Calculated results with some random noise added

crystal, symmetry, system, functional, transition level above valence band (-1/-2) [eV]
alpha-quartz SiO₂, "P3₂21, No. 154", magnesium-aluminum pair (Mg_Si–Al_Si), approximate HSE06 hybrid DFT, 2.92